Estimates from a network trained on simulations for known or invented materials:

Q: What does ML-r²SCAN give for monoclinic Na$_2$InAlSi$_4$ in No. 4 (temperature: 300)?
A: The isotope-pure κ$_{ph}$ at T = 300 K, averaged over directions (BTE, r2SCAN) is 2.12 W/m·K.